This document contains no calculations or measurements, only machine-learned estimates of what each named method would give. Some random noise has been added.

The work of separation (relaxed, with the impurity staying on whichever surface gives the lower energy) for Co(0001) deposited over an amount of O equivalent to 1/3 ML on Li3PO4(110) (lithiophosphate structure) (remark: this method failed a lab check: a work of adhesion's change between two substrates), according to estimated r2SCAN+rVV10, is 0.5 J/m².
Here the relaxed film-substrate work of separation for orthorhombic perovskite-type YAlO3(001) coated with Cr(110), with an amount of F equivalent to 0.83 ML at the boundary (remark: this method failed a lab check: a work of adhesion's change between two substrates) is given by estimated r2SCAN+rVV10 as 0.79 J/m2.
For reference, the estimated r2SCAN+rVV10 relaxed separation work for Li2O(111) (antifluorite structure) covered first with an amount of B equivalent to 2/3 ML and then with Pt(111) (remark: this method failed a lab check: a work of adhesion's change between two substrates) is 1.8 J/m².
Result for a layer of W(110) on a substrate of CuAl2-type Ta2B(101) with 1/3 ML of Mn sandwiched between them (remark: not checked against measurements), estimated r2SCAN level, work of adhesion (energy per area to part the interface into relaxed surfaces, leaving the impurity where the energy is lower): 4.7 J/m2.
The estimated r2SCAN number for the impurity-modified work of separation of Au(111) bonded to MoN-ended δ-MoN-type MoN(11-20) with 12.5 atoms/nm² of O in between (remark: not checked against measurements) is 0.2 J/m2.
Q: What is the estimated r2SCAN relaxed work of adhesion for Cr(110) in contact with N-ended TaN(0001) (tungsten carbide structure) across an interface containing 2.0 atoms of B per square nanometre (remark: not checked against measurements)? A: 4.51 J/m².
Density functional theory with estimated r2SCAN+rVV10 puts the relaxed film-substrate work of separation for the CoAl(110)/ZrO2(-111) (baddeleyite structure) stack with a sheet density of 6.0e14 B atoms per cm² between the layers (remark: this method failed a lab check: a work of adhesion's change between two substrates) at about 1.6 J/m².
